Source of all values: a machine-learned model estimating the named method's output, not calculations or measurements. Some random noise has been added.

Note on the nearest-neighbour pair of a substitutional Ca atom and the Ru_Si substitutional defect in silicon: pair stabilization energy (energy saved by combining two neutral defects into a neutral complex) with ML-predicted HSE06 is 1.8 eV.
For a system consisting of In on the Ge sublattice at the interface that Ge(111) forms with PtPb4 (relaxed from COD 1539051) (remark: an idealized interface), the ML-predicted r2SCAN segregation energy (negative when the best interface site is more stable than a site inside the semiconductor) is -0.9 eV.
The predicted relaxed separation work (lower of the values for leaving the impurity on the film or on the substrate) for the interface between CoAl(110) and FeB-type ZrSi(111) containing an amount of H equivalent to 0.56 ML (remark: not checked against measurements), using ML-predicted r2SCAN, is 1.8 J/m2.
Method: ML-predicted HSE06; property: defect-pair binding energy; structure: one Ti atom in an interstitial position and Sr on the Ga sublattice in adjacent positions in the β-Ga2O3 lattice (remark: all defects neutral); value: 4.75 eV.
The ML-predicted HSE06 result for the capture energy (drop in energy on adding one neutral interstitial to the neutral cluster) of a vacant site bordered by four Sn in substitutional positions in Ge (Fd-3m) with S at an interstitial site attached is 2.40 eV.
Method: ML-predicted HSE06; property: pair binding strength (energy by which the neutral pair lies below its separate neutral constituents); structure: N on the O sublattice as a nearest neighbour of a single Co atom replacing Cu in cuprite Cu2O; value: 1.4 eV.
The ML-predicted HSE06 functional places the neutral-pair binding energy (positive when the pair is more stable than its separate neutral parts) for the nearest-neighbour configuration of S substituting for Si and the F interstitial in Si at about 2.02 eV.
